Properties predicted by machine learning (not first-principles results).

## LaNi7Bi14O31 (P-1)
ML-r2SCANh results
remark: without LO-TO splitting
highest phonon wavenumber at q = 0 (without LO–TO splitting): 642 cm-1

## Ru (P63/mmc), dilute As solute
ML-DFT-r2SCAN results
heat of solution ΔH_sol from the pure element: 0.7 eV

## Y7As3Se6 (P-31m)
ML-r2SCAN+rVV10, averaged at 300 K results
mean hole effective mass m_h*: 0.6 m0

## CoP2Se6 (P-1, no. 2)
ML-DFT-HSE06 results
predicted band gap: 1.3 eV